Machine-learning estimates for known or invented materials

Formula; Space group; Case; Method; Remark; Result
monoclinic LiMg2InS4; P2/m; N_S defect, under the most favorable growth conditions for the defect; ML-r2SCAN with HSE06 band edges; further charges may be stable; formation energy ΔE_f with the Fermi level at the center of the bandgap 2.66 eV
amorphous Mg33Si26Al22Sc19 oxide; -; -; an ML model of a learned potential; -; ρ 2.95 g/cm3
Fe0.74Ta0.12Si0.08B0.06 glass; -; -; ML-DFT-r2SCAN; "a learned potential made the glass; the modulus is about 15% above a fully relaxed glass's"; Young modulus 155 GPa
HoTl (100) (Pm-3m) covered by Sb (0001) (R-3m); -; -; ML-r2SCAN+rVV10; this method failed a lab check; work of separation (WoS) 2.24 J/m2
Lu3BeGa3S; P3m1; -; ML-DFT-r2SCAN; -; formation energy -0.95 eV/atom
single-layer α-In2Se3 (octahedral In down) supported on PtTe2; -; -; ML-r2SCAN+rVV10 with HSE06 band edges; this method failed a lab check; n-type barrier height -0.41 eV
NiPdRhS4; Imma; (001) surface; an ML model of the study of adsorption in HSE06+D4 (starting from r2SCAN's structures); -; HSE06+D4 adsorption energy of fluorine 0.39 eV
Zn0.1875Hg0.5625Mg0.25Te–Hg0.375Cd0.625Se0.5625Te0.4375 heterointerface, coherently strained to (001)-oriented CdTe; -; -; ML-HSE06 + SOC; this method failed a lab check; conduction-band offset (Hg0.375Cd0.625Se0.5625Te0.4375 minus Zn0.1875Hg0.5625Mg0.25Te) -0.42 eV